compound	space group	method	normal-incidence reflectance below the band gap
BeSnO3	R-3	ML-HSE06	0.095